Estimates, from a fitted model

# ML-estimated lattice constant [Å]; ML-estimated total thermal conductivity [W/(m K)]
Ce3TlGa (Pm-3m, cubic): 5.90, 1.12
CeRuVO (P4/nmm, tetragonal): 4.42, 4.80
DyN2Si2 (P-3m1): 4.15, 20.8
NaCoAu3C6N6 (P312, trigonal): 6.5, 1.79
MnSn (P63/mmc, hexagonal): 5.20, 8.6
Zn0.84Mn0.16Se (F-43m): 6.3, 3.99
PdGa2Si (I4mm): 5.30, 32.0
NiGeSb2 (Im-3, cubic): 7.8, 22.0
Ba6B5N (R-3c, rhombohedral): 9.0, 1.31
ScRhSi (P-62m, hexagonal): 6.8, 15.0
Ho2CoGa7.2Se0.8 (P4/mmm, tetragonal): 4.43, 21.1
EuSn2Pt0.4Pd1.6 (P4/nmm): 4.67, 16.3
CdInAlS4 (P3m1, trigonal): 5.15, 1.91
Sb3Co4Sn13 (Pm-3n, cubic): 7.3, 16.9
DySi2Fe2 (I4/mmm, tetragonal): 3.90, 13.9
CuAg5Sn3 (P63/mcm, hexagonal): 7.1, 40.6
Gd3WBr3O6 (P63/m, hexagonal): 9.2, 1.32
Gd2InSn2 (P4/mbm, tetragonal): 7.7, 11.0
Ca5Ni15As4 (P63/mmc, hexagonal): 5.12, 15.9
Rb2TlFeF6 (Fm-3m): 8.6, 1.19
LaFe1.6Ni0.4Si2 (I4/mmm, tetragonal): 4.06, 5.2
Ce0.67Lu0.33VO4 (I41/amd, tetragonal): 7.3, 4.25
Rh3P7 (Im-3m): 7.1, 23.3
B18Cr13La33N34 (Im-3m, cubic): 5.86, 3.12